1. La2HfRh3P4 [I-43m]: ML-DFT-r2SCAN plasma frequency 2.28 eV
2. orthorhombic In3Sc12Th4Na2S12 [Pmc21, No. 26]: ML-DFT-r2SCAN plasma frequency 2.08 eV
3. orthorhombic MnCr3B4 [Pmm2, No. 25]: ML-DFT-r2SCAN plasma frequency 2.65 eV
4. Sc4In2ZnGa [R-3m]: ML-DFT-r2SCAN plasma frequency 3.32 eV
5. tetragonal RhV2Ti2 [I4/mmm, No. 139]: ML-DFT-r2SCAN plasma frequency 3.37 eV
6. orthorhombic AlTaGe [Pnma, No. 62]: ML-r2SCAN, from the Fermi surface mean plasma frequency 3.17 eV
7. Sc4HfPt5 [P4/mmm]: ML-DFT-r2SCAN plasma frequency 6.37 eV
8. tetragonal Pd3CaGe [P4mm, No. 99]: ML-DFT-r2SCAN plasma frequency 4.38 eV
9. cubic FeCoNi4S8 [F-43m, No. 216]: ML-DFT-r2SCAN plasma frequency 2.16 eV
10. hexagonal Mn3ScB2 [P6/mmm, No. 191]: ML-DFT-r2SCAN plasma frequency 3.92 eV
11. tetragonal InPdSc4 [P4/mcc, No. 124]: ML-DFT-r2SCAN plasma frequency 2.12 eV
12. tetragonal Rh4SrSi3 [P4/mmm, No. 123]: ML-DFT-r2SCAN plasma frequency 4.30 eV